Surrogate-model predictions for possibly hypothetical materials (not simulated directly):

KMnO2 (potassium manganese oxide) [Cmcm, orthorhombic], (010) face
functional: ML-r²SCAN
ionization potential (IP): 2.57 eV

Bi3Pt on amorphous ZrO2
functional: ML-r²SCAN
remark: a learned potential made the glass; this method failed a lab check
effective gate work function φm,eff: 4.32 eV

film of β-W(100) on Sr2Sn(001)
functional: ML-r2SCAN+rVV10 with HSE06 band edges
remark: this method failed a lab check
n-type Schottky barrier height: 0.38 eV

Ti18Ge3IrRu2 [Immm, orthorhombic]
functional: ML-r²SCAN
formation energy: -0.44 eV atom⁻¹